crystal  space group  method  volume-normalised absorption cross-section of a small spherical particle in water over 700–1350 nm [μm²/μm³]
Ca2MnIn2RuRh4  P4/mmm  ML-r²SCAN  4.93
Al1 As1 Ca2 Mo8 P4  No. 123  ML-r²SCAN  4.71